These notes report only estimates from a machine-learned model of what the named methods would give, not calculations or measurements. Some random noise has been added.

For one Mg atom in place of a host Si atom at the interface of Hf2Au on Si(110) (remark: an idealized interface), the interfacial dopant segregation energy expected from ML-predicted r2SCAN is -2.9 eV.
Evaluating the segregation energy per atom (most stable interface position minus a position inside the semiconductor) for As at a site normally held by Ge at the Ge(110) face beneath a layer of Nb3Ge (remark: an idealized interface) with ML-predicted r2SCAN gives -1.83 eV.
Evaluating the defect-defect binding energy for the nearest-neighbour pair of a single Co atom replacing Si and N on the Ge sublattice in SiGe, ordered as zinc blende (the real alloy is random) (remark: all defects neutral) with ML-predicted HSE06 gives 1.9 eV.
The film-substrate work of separation (including relaxation, with the impurity remaining on the surface where it is more stable) that ML-predicted r2SCAN assigns to the Pt(111)-on-MgO(110) (rock salt structure) interface carrying 0.62 ML of O (remark: not checked against measurements) is 1.23 J/m2.
In the ML-predicted r2SCAN description of a single Au interstitial at the buried interface of ZrW2-covered Si(110) (remark: an idealized interface), the energy of segregation (dopant at the optimal interface site minus dopant in the semiconductor) is -3.4 eV.
The ML-predicted HSE06 functional places the pair binding energy (neutral charge states, negative if unbound) for the Mo interstitial adjacent to substitutional Br in silicon at 1.77 eV.
The segregation energy (dopant energy at the best interface site minus that inside the semiconductor) for the Te_Si substitutional defect at the buried interface of VGe2 (CrSi2 type)-covered SiGe(001) (remark: an idealized interface), according to ML-predicted r2SCAN, is about -2.3 eV.
For a pair of adjacent defects in GeO2 (P3121) comprising F at an interstitial site and the As-on-Ge substitution, we find the ML-predicted HSE06 pair binding energy (neutral charge states, negative if unbound) to be 4.6 eV.
Here the work of separation after relaxation for Ni(111) deposited over 2.1e14 H atoms per square centimetre on orthorhombic perovskite-type LaInO3(100) (remark: this method failed a lab check: a work of adhesion's change between two substrates) is given by ML-predicted r2SCAN+rVV10 as 1.70 J/m².
Note that the ML-predicted r2SCAN segregation energy for the Zn-on-Ge substitution at the interface between TaPd3 (relaxed from COD 1523443) and Ge(111) (remark: an idealized interface) is -1.46 eV.
ML-predicted HSE06 neutral-interstitial binding energy for a single W interstitial trapped by the SiV cluster in germanium: about 3.8 eV.
The neutral-state binding energy obtained with ML-predicted HSE06 for one Co atom in place of a host Si atom with Pd occupying one Ge site as its nearest neighbour in SiGe, ordered as zinc blende (the real alloy is random) is about 0.01 eV.
The neutral binding energy (referenced to the two isolated neutral defects, positive if pairing is favoured) that ML-predicted HSE06 assigns to a pair of adjacent defects in BN (P63/mmc) comprising the Mo_i defect and a single Mo interstitial is 1.6 eV.
Applied to substitutional C on the Si site at the boundary between Si(001) and a film of Zr5Ge3 (remark: an idealized interface), ML-predicted r2SCAN gives the segregation energy per dopant atom as about -1.1 eV.
In this work, the separation energy per unit area (after relaxation, impurity kept on the side that minimizes the energy) for Ag(001) on Ta-ended Ta2AlC(0001) (211 MAX structure) with N at 3.1 atoms per nm² between them (remark: this method has passed no lab check, and failed one on pairs that react) at the ML-predicted r2SCAN+rVV10 level is about 2.3 J/m2.
ML-predicted HSE06 puts the pair stabilization energy (energy saved by combining two neutral defects into a neutral complex) for one P atom in place of a host Mo atom and a vacant Te site side by side in monolayer MoTe2 at about 1.84 eV.
